Calculated results with some random noise added

According to approximate HSE06, the Ta-Zr pair (TaHf–ZrHf) in monoclinic hafnia (No. 14) has a charge-state transition level (+/0) referenced to the VBM of 4.23 eV.